Machine-learning estimates, not calculations

Crystal & Method & Remark & Result \\
\hline
Be(0001)/ZnCr$_2$O$_4$(110) stack & surrogate r2SCAN+rVV10 & this method failed a lab check: work of separation & work of separation (WoS) 1.98 J/m^2 \\
LaZn(110)/ScN(100) stack & surrogate r2SCAN+rVV10 & this method failed a lab check: work of separation & work of separation (WoS) 1.45 J/m^2 \\
Ni$_3$Se$_2$(10$\bar{1}$1)/PbZrO$_3$(001) stack & surrogate r2SCAN+rVV10 & this method failed a lab check: work of separation & work of separation (WoS) 0.9 J/m^2 \\
Al(111)/Ta$_2$Ni(101) stack & surrogate r2SCAN+rVV10 & - & work of separation (WoS) 4.37 J/m^2 \\
NbSi$_2$(10$\bar{1}$0)/Ru(10$\bar{1}$0) stack & surrogate r2SCAN+rVV10 & - & work of separation (WoS) 4.78 J/m^2 \\
P63/mmc C(0001) on I41md TaP(101) & surrogate r2SCAN+rVV10 & - & work of separation (WoS) 0.38 J/m^2 \\
LuN(100)/Ca$_3$Ti$_2$O$_7$(100) stack & surrogate r2SCAN+rVV10 & - & work of separation (WoS) 0.97 J/m^2 \\
I4/mmm VNi3(112) on P63/mmc Zr(0001) & surrogate r2SCAN+rVV10 & - & work of separation (WoS) 4.67 J/m^2 \\
Ti$_5$Te$_4$(110)/MgB$_7$(011) stack & surrogate r2SCAN+rVV10 & this method failed a lab check: work of separation & work of separation (WoS) 1.58 J/m^2 \\
ScB$_{12}$(111)/LaMg$_3$(111) stack & surrogate r2SCAN+rVV10 & - & work of separation (WoS) 4.24 J/m^2 \\
Pd(111)/CdTe(111)B stack & surrogate r2SCAN+rVV10 & this method failed a lab check: work of separation & work of separation (WoS) 1.85 J/m^2 \\
SrMg(100)/WTe$_2$(001) stack & surrogate r2SCAN+rVV10 & - & work of separation (WoS) 1.17 J/m^2 \\
MoB$_2$(10$\bar{1}$4)/WB$_2$(10$\bar{1}$2) stack & surrogate r2SCAN+rVV10 & - & work of separation (WoS) 4.56 J/m^2 \\
C2/c ZrMo2O8(20-1) on P-3m1 ZrSe2(0001) & surrogate r2SCAN+rVV10 & - & work of separation (WoS) 0.21 J/m^2 \\
TaN(10$\bar{1}$1) [P$\bar{6}$m2]/Gd$_2$BiO$_2$(103) stack & surrogate r2SCAN+rVV10 & - & work of separation (WoS) 2.67 J/m^2 \\
Pnma NdScO3(001) on F-43m GaN(110) & surrogate r2SCAN+rVV10 & - & work of separation (WoS) 2.02 J/m^2 \\
SrBiO$_3$(011)/FeAs$_2$(001) stack & surrogate r2SCAN+rVV10 & - & work of separation (WoS) 1.59 J/m^2 \\
Co$_2$MnAl(111)/PtSi(101) stack & surrogate r2SCAN+rVV10 & - & work of separation (WoS) 3.96 J/m^2 \\
ZrH$_2$(112)/MgO(100) stack & surrogate r2SCAN+rVV10 & this method failed a lab check: work of separation & work of separation (WoS) 0.94 J/m^2 \\
VP(10$\bar{1}$0)/Ir$_3$Ge$_7$(100) stack & surrogate r2SCAN+rVV10 & - & work of separation (WoS) 2.42 J/m^2 \\
Ir$_3$Ge$_7$(110)/KSmS$_2$(10$\bar{1}$4) stack & surrogate r2SCAN+rVV10 & this method failed a lab check: work of separation & work of separation (WoS) 0.87 J/m^2 \\
Tl(0001) on Mo-ended MoB2(0001) (rhombohedral MoB2 structure) & surrogate r2SCAN+rVV10 & this method has passed no lab check, and failed one on pairs that react & interfacial cleavage energy 2.24 J/m^2 \\
Nd$_2$S$_3$(101)/SrHBr(001) stack & surrogate r2SCAN+rVV10 & - & work of separation (WoS) 0.33 J/m^2 \\
LaZn$_5$(11$\bar{2}$1)/LaMg(111) stack & surrogate r2SCAN+rVV10 & - & work of separation (WoS) 2.06 J/m^2 \\